Formula	Symmetry	Theory	Result
NiV3B5	Cmcm	ML-r²SCAN	bulk modulus B_0 292 GPa
PtPdZr2	Amm2	ML-r²SCAN	shear modulus μ 44.9 GPa